Output of a DFT surrogate for known or invented materials:

At the ML-r²SCAN+rVV10 with HSE06 band edges level, Pnnm CaCl2(100) on P63/mmc MoSe2(0001) shows a valence band offset of CaCl2 with respect to MoSe2 of -3.6 eV.

At the ML-r²SCAN+rVV10 with HSE06 band edges level, F-43m ZnS (110) on top of Pnma Ca2Ge (011) shows a valence band offset of ZnS with respect to Ca2Ge of -2.3 eV.

At the ML-r²SCAN+rVV10 level, melt-quenched amorphous Hf-La-Sr-Si-O (cation ratio Hf:La:Sr:Si = 59:21:11:9) (remark: a learned potential made the glass) shows a mass density of 7.5 g cm⁻³.

At the ML-r2SCAN meta-GGA level, Mg3PtNd [Pmmn, no. 59] (remark: 4f levels left out) shows a predicted bandgap energy of 0.0 eV.